Approximate values from a learned model for possibly hypothetical materials:

With ML-r2SCAN+rVV10, we obtain for a (010) slab of ordered In0.5Al0.5Sb (space group Pmc21) an E_vac − E_VBM of 4.78 eV.
Calculations on a film of Ba3MgNb2O9(11-20) (P-3m1) on LaVO4(001) (P21/c) with ML-r2SCAN+rVV10 with HSE06 band edges yield a valence-band edge of Ba3MgNb2O9 above that of LaVO4 of 0.73 eV.